{"formula": "orthorhombic Zn3Al", "sg": "#71", "xc": "ML-DFT-r2SCAN", "R_min at the reflectivity dip [%]": 75.2}
{"formula": "hexagonal Mg2Al2Ga2Re2Te7Se2", "sg": "#186", "xc": "ML-DFT-HSE06", "n": 2.91}
{"formula": "hexagonal CsSr(CO3)F", "sg": "#189", "xc": "ML-DFT-r2SCAN", "vibrational free energy at 600 K [meV/atom]": -79}
{"formula": "Dy5Hg2Sn", "sg": "I4/mcm", "xc": "ML-DFT-r2SCAN", "resistivity–mean free path product along the best axis [×10⁻¹⁶ Ω m²]": 29.0}
{"formula": "rhombohedral SrLa2Ir", "sg": "#160", "xc": "ML-DFT-r2SCAN", "lowest plasma frequency ωp [eV]": 2.25}
{"formula": "Sc2Mn2CoPd2", "sg": "P-31m", "xc": "ML-DFT-r2SCAN", "product of electrical resistivity ρ and carrier mean free path λ [×10⁻¹⁶ Ω m²]": 18.6}
{"formula": "Pm-3m Rb3AuO(110) on F-43m ScAs(110)", "xc": "ML-r2SCAN+rVV10 with HSE06 band edges", "conduction band offset ΔEc (positive if lower in ScAs) [eV]": -0.11}
{"formula": "tetragonal RhIr3Ga4", "sg": "#139", "xc": "ML-DFT-r2SCAN", "density of electronic states at εF [per eV per atom]": 0.329}
{"formula": "monoclinic RbTlAcF6", "sg": "#4", "xc": "ML-r2SCAN shifted to the HSE06 gap", "birefringence at 589 nm": 0.038}
{"formula": "Sr4La2RuSbO12", "sg": "C2/m", "case": "at 300 K", "xc": "ML-DFT-r2SCAN", "κph ∥ c [W/(m K)]": 1.96}
{"formula": "tetragonal Sr3ZrO5", "sg": "#140", "xc": "ML-DFT-r2SCAN", "predicted dE_g^dir/d ln V [eV]": -1.06}
{"formula": "cubic Ba2AgP", "sg": "#225", "case": "Se_P", "xc": "ML-DD-RSH-CAM", "remark": "further charges may be stable", "donor ionization energy (1+/0) [eV]": 0.00}
{"formula": "Gd2(SeO3)3", "sg": "Pnma", "case": "N on O's site, in the growth that favours it most", "xc": "ML-r2SCAN with HSE06 band edges", "remark": "further charges may be stable", "E_form at the VBM (q = 0) [eV]": 3.77}
{"formula": "Ni48Cu13Zn17", "sg": "P3", "xc": "ML-DFT-r2SCAN", "energy by which FM order is favored over the best competing order [meV per magnetic atom]": 1}
{"formula": "triclinic CaCu2F6", "sg": "#2", "xc": "ML-r2SCAN+U", "θD [K]": 381}
{"formula": "tetragonal Tl2KZnBr5", "sg": "#140", "xc": "ML-r2SCAN+rVV10", "energy separation between the two lowest conduction bands [eV]": 0.40}